Output of a DFT surrogate

We ran ML-r2SCAN on Cu2CdCaSe4 (I-42m) and found that its mean linear thermal expansion at 300 K is 7.9 ppm/K.